Machine-learning estimates, not calculations

Compound	Theory	Remark	Work of separation [J/m²]
tetragonal RbAgO(101) covered by hexagonal Zr(0001)	ML-predicted r2SCAN+rVV10	this method failed a lab check: work of separation	2.49
P4/mmm CuAu(110) on I-42d CuInSe2(101)	ML-predicted r2SCAN+rVV10	this method failed a lab check: work of separation	1.22
cubic ScAuSn(110) covered by CaCu5-type YCo5(11-21)	ML-predicted r2SCAN+rVV10	this method failed a lab check: work of separation	3.04
Fm-3m LaS(100) on R32 Ni3S2(10-11)	ML-predicted r2SCAN+rVV10	-	2.07
chalcopyrite AgGaTe2(110) covered by 3C-Ag(111)	ML-predicted r2SCAN+rVV10	this method failed a lab check: work of separation	1.01
Pnma BaH2(001) on I41/amd HfSiO4(100)	ML-predicted r2SCAN+rVV10	-	0.84
orthorhombic NbB(001) covered by tetragonal CuAl2(110)	ML-predicted r2SCAN+rVV10	-	4.08
tetragonal Ta2Se(001) covered by hexagonal MoP(10-10)	ML-predicted r2SCAN+rVV10	-	0.59